| Crystal | Symmetry | Functional | Result |
|---|---|---|---|
| B12H28O4P2Se4 | P-1, triclinic | ML-r²SCAN+rVV10 shifted to the HSE06 gap | V_d 29.6 |
| ZrPdCuAl | P6_3mc, hexagonal | ML-DFT-r2SCAN | bulk resistivity times mean free path along the axis where the product is largest 22.4 ×10⁻¹⁶ Ω m² |